Formula & Space group & Method & Result \\
\hline
Y2CoMg8 & C2/m & ML-r²SCAN & daylight transmission at 10 nm thickness 24.3 % \\
CaY3Pt4 & Pm & ML-r²SCAN & reflectance at the dip 44.0 % \\
Na6TlP3 & I41md & ML-r²SCAN & mean sound speed 2.53 km/s \\
Y5Sc5Cu2Se8 & Pa-3 & ML-r2SCAN+rVV10 & net magnetization 0.000 μB/atom \\
Ti7Pt8InSi8 & F-43m & ML-r²SCAN & Debye temp. 337 K \\
Na2MnF5 & C2/c & ML-r2SCAN+U & C33 76 GPa \\
Pb2MgCrF6 & I4/mmm & ML-r2SCAN+U & ab-plane effective electron mass 0.53 m_e \\
La2Bi2O7 & Fd-3m & ML-r2SCAN+U & ε2 at 633 nm 0.8 \\